Estimated by a model fitted to DFT

| Crystal | System | Functional | Remark | Ε(0/-1) measured down from the conduction band edge [eV] |
|---|---|---|---|---|
| bulk 2H-MoS2 | Se_S-Sr_Mo complex | estimated HSE06 | shallow levels aren't counted | 1 |